Q: What does ML-r2SCAN+rVV10 give for Zn(0001) on a Pd2Si(10−11) substrate (remark: this method failed a lab check)?
A: The W_sep is 1.92 J/m^2.

Task: estimate the ML-r2SCAN+rVV10 result for Cr(110) on a Zr-terminated Zr2SnC(0001) substrate (remark: this method failed a lab check).
Answer: W_sep 4.09 J/m^2

Task: estimate the ML-r2SCAN+rVV10 result for Ir(111) on a TiSi-terminated Ti5Si3(0001) substrate (remark: this method failed a lab check).
Answer: W_sep 5.00 J/m^2

Task: estimate the ML-r2SCAN+rVV10 result for In(101) on a V-terminated SrVO3(001) substrate (remark: this method failed a lab check).
Answer: W_sep 0.81 J/m^2

Task: estimate the ML-r2SCAN+rVV10 result for Rh(111) on a B-terminated NbB2(0001) substrate (remark: this method failed a lab check).
Answer: W_sep 4.72 J/m^2

Task: estimate the ML-r2SCAN+rVV10 result for Pb(111) on a MoSi2(101) substrate (remark: this method failed a lab check).
Answer: W_sep 1.46 J/m^2

Task: estimate the ML-r2SCAN+rVV10 result for Cu3Au(111) on a MoN(10−11) substrate (remark: this method failed a lab check).
Answer: W_sep 2.71 J/m^2

Q: What does ML-r2SCAN+rVV10 give for Y(0001) on Ti5Si3(10−10) (Mn5Si3 structure) (remark: this method failed a lab check)?
A: The W_sep is 3.01 J/m^2.